Output of a DFT surrogate for possibly hypothetical materials (not simulated directly):

With ML-r²SCAN, we obtain for the Ta(110) surface [Im-3m, #229] a r2SCAN-calculated adsorption energy E_ads for H2O of -0.8 eV.
With ML-r²SCAN, we obtain for the KGaCr2O8(11-2) surface [C2/m, #12] a specific surface energy of 0.3 J m-2.